Surrogate-model predictions

Zr5Te6 (11-20) (P-3m1) deposited on CuInSe2 (110) (I-42d); ML-estimated r2SCAN+rVV10 (remark: this method failed a lab check: work of separation); work of separation 1.05 J/m²
ZnGeO3 (0001) (R-3) deposited on CsS (010) (Immm); ML-estimated r2SCAN+rVV10; work of separation 0.78 J/m²
Li (100) (Im-3m) deposited on BaAl2Te4 (100) (P4/nbm); ML-estimated r2SCAN+rVV10 (remark: this method failed a lab check: work of separation); work of separation 0.58 J/m²
ZrMo2 (111) (Fd-3m) deposited on Hf2Ge (112) (I4/mcm); ML-estimated r2SCAN+rVV10; work of separation 5.29 J/m²
Cr(110) on Sr-ended SrZrO3(010) (orthorhombic perovskite structure); ML-estimated r2SCAN+rVV10 (remark: this method failed a lab check: a work of adhesion's change between two substrates); work of separation 1.3 J/m²
NbO (100) (Pm-3m) deposited on RbN3 (112) (I4/mcm); ML-estimated r2SCAN+rVV10 (remark: this method failed a lab check: work of separation); work of separation 0.79 J/m²
Rb2O (100) (Fm-3m) deposited on BaI2 (100) (Pnma); ML-estimated r2SCAN+rVV10; work of separation 0.29 J/m²
CoPt (101) (P4/mmm) deposited on Nb (110) (Im-3m); ML-estimated r2SCAN+rVV10; work of separation 4.9 J/m²
FeNi (001) (P4/mmm) deposited on Ni3Si (111) (Pm-3m); ML-estimated r2SCAN+rVV10; work of separation 4.4 J/m²
Nb3Pt (110) (Pm-3n) deposited on YMg (110) (Pm-3m); ML-estimated r2SCAN+rVV10; work of separation 3.47 J/m²
Ni (111)/SrSnO3 (001) stack; ML-estimated r2SCAN+rVV10 (remark: this method failed a lab check: a work of adhesion's change between two substrates); work of separation 1.95 J/m²
CuSe2 (101) (Pnnm) deposited on AlSb (110) (F-43m); ML-estimated r2SCAN+rVV10 (remark: this method failed a lab check: work of separation); work of separation 0.94 J/m²
PrCd (110) (Pm-3m) deposited on WTe2 (001) (Pmn21); ML-estimated r2SCAN+rVV10; work of separation 1.07 J/m²
CaSnO3 (001) (Pnma) deposited on CaP (10-10) (P-62m); ML-estimated r2SCAN+rVV10; work of separation 1.79 J/m²
Pd5B2 (201) (C2/c) deposited on Ru4Si3 (010) (Pnma); ML-estimated r2SCAN+rVV10; work of separation 3.56 J/m²
PrMg (100) (Pm-3m) deposited on SrBr2 (001) (P4/n); ML-estimated r2SCAN+rVV10 (remark: this method failed a lab check: work of separation); work of separation 0.72 J/m²
NbN (100) (Fm-3m) deposited on IrAs3 (100) (Im-3); ML-estimated r2SCAN+rVV10 (remark: this method failed a lab check: work of separation); work of separation 1.4 J/m²
RuB2 (100) (Pmmn) deposited on ScPt3 (111) (Pm-3m); ML-estimated r2SCAN+rVV10; work of separation 3.72 J/m²
Hf (0001) (P63/mmc) deposited on Pd4S (001) (P-421c); ML-estimated r2SCAN+rVV10; work of separation 5 J/m²
Ce (111)/LaInO3 (010) stack; ML-estimated r2SCAN+rVV10 (remark: this method failed a lab check: a work of adhesion's change between two substrates); work of separation 3.84 J/m²
YMg (100) (Pm-3m) deposited on NdS (100) (Fm-3m); ML-estimated r2SCAN+rVV10; work of separation 1.26 J/m²
SrAgP (0001) (P63/mmc) deposited on BaF2 (111) (Fm-3m); ML-estimated r2SCAN+rVV10; work of separation 0.69 J/m²
Au (110) (Fm-3m) deposited on CuInS2 (101) (I-42d); ML-estimated r2SCAN+rVV10 (remark: this method failed a lab check: work of separation); work of separation 1.25 J/m²
Pb(111) on TaN-ended Ta2N(11−21) (ε-Fe2N structure); ML-estimated r2SCAN+rVV10 (remark: this method has passed no lab check, and failed one on pairs that react); work of separation 1.96 J/m²
Sr4P2O (001) (I4/mmm) deposited on MgO (100) (Fm-3m); ML-estimated r2SCAN+rVV10; work of separation 0.5 J/m²
Fm-3m Al(110) on R-3m RbLuSe2(11-20); ML-estimated r2SCAN+rVV10 (remark: this method failed a lab check: work of separation); work of separation 0.64 J/m²
R32 Ni3Se2(01-12) on F-43m YPtSb(110); ML-estimated r2SCAN+rVV10 (remark: this method failed a lab check: work of separation); work of separation 1.25 J/m²
Cd (0001)/Ca-terminated CaSnO3 (010) stack; ML-estimated r2SCAN+rVV10 (remark: this method failed a lab check: a work of adhesion's change between two substrates); work of separation 0.72 J/m²
Pnma PrScO3(100) on Pm-3m SrTiO3(110); ML-estimated r2SCAN+rVV10; work of separation 2.81 J/m²
Ac2O3 (01-11) (P-3m1) deposited on NaInSe2 (01-12) (R-3m); ML-estimated r2SCAN+rVV10; work of separation 1.04 J/m²
CrO2 (101) (P42/mnm) deposited on LaMg3 (110) (Fm-3m); ML-estimated r2SCAN+rVV10; work of separation 3.79 J/m²
WP2 (010) (Cmc21) deposited on YGa2 (11-20) (P6/mmm); ML-estimated r2SCAN+rVV10; work of separation 1.96 J/m²